Predictions of a model fitted to DFT for known or invented materials (not calculations):

cubic CdTe(100)/orthorhombic BaZnOS(010)
functional: ML-r²SCAN+rVV10 with HSE06 band edges
hole barrier from CdTe into BaZnOS: 1.42 eV

La$_{2}$Sr$_{2}$O$_{5}$ in Cmcm
functional: ML-DFT-HSE06
ε(0): 24.2